Estimated by a model fitted to DFT

According to estimated r2SCAN+rVV10, hexagonal Zr(0001) with a tetragonal Ta₂Ni(110) overlayer has a work of separation of 4.58 J/m^2.
At the estimated r2SCAN+rVV10 level, monoclinic TaSb₂(101̄) with a cubic Ir(111) overlayer shows a work of separation of 2.67 J/m^2.
At the estimated r2SCAN+rVV10 level, Pm-3n W(100) on Fm-3m RbI(110) (remark: this method failed a lab check: work of separation) shows a work of separation of 0.62 J/m^2.
At the estimated r2SCAN+rVV10 level, Al(111) on SiC(110) (zinc blende structure) (remark: this method failed its lab check) shows a work of separation of 2.59 J/m^2.
At the estimated r2SCAN+rVV10 level, rhombohedral LiNbO₃(112̄0) with a cubic ZrW₂(110) overlayer (remark: this method failed a lab check: work of separation) shows a work of separation of 2.85 J/m^2.
According to estimated r2SCAN+rVV10, hexagonal Ti₂GaC(0001) with a tetragonal TiAl₃(112) overlayer has a work of separation of 3.95 J/m^2.
According to estimated r2SCAN+rVV10, rhombohedral Sr₂NBr(0001) with a hexagonal MnTe(101̄0) overlayer has a work of separation of 0.82 J/m^2.
According to estimated r2SCAN+rVV10, tetragonal AlInAs₂(100) [zincblende (110)] with an orthorhombic FeAl₆(001) overlayer (remark: this method failed a lab check: work of separation) has a work of separation of 1.28 J/m^2.
At the estimated r2SCAN+rVV10 level, ZrO2-terminated BaZrO₃(001) with a RuAl(110) overlayer (remark: this method failed a lab check: a work of adhesion's change between two substrates) shows a work of separation of 1.51 J/m^2.
According to estimated r2SCAN+rVV10, cubic KBr(110) with a monoclinic ZrSe₃(001) overlayer has a work of separation of 0.24 J/m^2.
At the estimated r2SCAN+rVV10 level, cubic TmTl(111) with a rhombohedral Ni₃C(011̄2) overlayer shows a work of separation of 3.55 J/m^2.
At the estimated r2SCAN+rVV10 level, monoclinic Ba₃P₁₄(010) with a trigonal MgI₂(011̄1) overlayer shows a work of separation of 0.32 J/m^2.
According to estimated r2SCAN+rVV10, P63/mmc ZrNi3(10-10) on R-3m Bi4Te3(10-14) (remark: this method failed a lab check: work of separation) has a work of separation of 2.4 J/m^2.
According to estimated r2SCAN+rVV10, Cmc21 Bi2GeO5(100) on P63mc ZnO(11-20) has a work of separation of 2.14 J/m^2.
At the estimated r2SCAN+rVV10 level, cubic SiGe(110) with an orthorhombic PrScO₃(001) overlayer shows a work of separation of 1.67 J/m^2.
At the estimated r2SCAN+rVV10 level, Fm-3m LaSe(100) on R-3 Ba2BiSbO6(01-12) (remark: this method failed a lab check: work of separation) shows a work of separation of 1.09 J/m^2.
At the estimated r2SCAN+rVV10 level, Ir(111) on Co-ended CoSi(111) (FeSi structure) (remark: this method has passed no lab check, and failed one on pairs that react) shows a work of separation of 4.02 J/m^2.
According to estimated r2SCAN+rVV10, Mo-terminated Mo₃Si(110) with a Pt(001) overlayer (remark: this method has passed no lab check, and failed one on pairs that react) has a work of separation of 5.58 J/m^2.
At the estimated r2SCAN+rVV10 level, rhombohedral Bi₂Te₂S(0001) with a cubic YbHg(110) overlayer (remark: this method failed a lab check: work of separation) shows a work of separation of 1.13 J/m^2.
At the estimated r2SCAN+rVV10 level, NbC(001) with a Ba(110) overlayer (remark: this method has passed no lab check, and failed one on pairs that react) shows a work of separation of 1.32 J/m^2.
At the estimated r2SCAN+rVV10 level, hexagonal CdS(0001)B with a hexagonal Mg(0001) overlayer (remark: this method failed a lab check: work of separation) shows a work of separation of 1.06 J/m^2.
According to estimated r2SCAN+rVV10, Cmcm TaB(010) on R-3m Ge4As2Te7(0001) (remark: this method failed a lab check: work of separation) has a work of separation of 2.65 J/m^2.
According to estimated r2SCAN+rVV10, orthorhombic Mo₂C(101) with a trigonal IrGe₄(0001) overlayer has a work of separation of 3.61 J/m^2.
According to estimated r2SCAN+rVV10, R-3m HgIn(01-12) on Pnma Mg2SiO4(100) (remark: this method failed a lab check: work of separation) has a work of separation of 0.7 J/m^2.
According to estimated r2SCAN+rVV10, orthorhombic CsS(101) with a hexagonal AlN(112̄0) overlayer has a work of separation of 0.64 J/m^2.
At the estimated r2SCAN+rVV10 level, cubic ZnSe(110) with a tetragonal Pt₃Ge(112) overlayer (remark: this method failed a lab check: work of separation) shows a work of separation of 1.14 J/m^2.
According to estimated r2SCAN+rVV10, I4/mmm TaNi2(001) on Pa-3 MgTe2(100) (remark: this method failed a lab check: work of separation) has a work of separation of 2.1 J/m^2.
At the estimated r2SCAN+rVV10 level, Pm-3m HoTl(110) on Cmcm TlI(001) (remark: this method failed a lab check: work of separation) shows a work of separation of 0.88 J/m^2.
According to estimated r2SCAN+rVV10, cubic Ag(100) with a cubic Au(111) overlayer has a work of separation of 2.27 J/m^2.
At the estimated r2SCAN+rVV10 level, tetragonal NbRu(101) with a hexagonal NbB₂(101̄1) overlayer shows a work of separation of 4.29 J/m^2.
At the estimated r2SCAN+rVV10 level, hexagonal Pm(0001) with a cubic Ag(111) overlayer shows a work of separation of 2.34 J/m^2.
According to estimated r2SCAN+rVV10, cubic Cu₁₅Si₄(100) with a tetragonal NbAs(001) overlayer has a work of separation of 4.01 J/m^2.